Neural-network predictions for materials that may not exist.

ML-r2SCAN shifted to the HSE06 gap gives ZrTa2SnN6 (P21/c) a 589 nm refractive index of 3.49.
ML-r2SCAN+rVV10 shifted to the HSE06 gap gives BaAu2SnSeS3 (P1) a 589 nm refractive index of 2.85.